Output of a DFT surrogate (not calculations):

Task: estimate the ML-DFT (r2SCAN) result for W/β-Ga$_{2}$O$_{3}$ (010).
Answer: interface energy 2.02 J/m²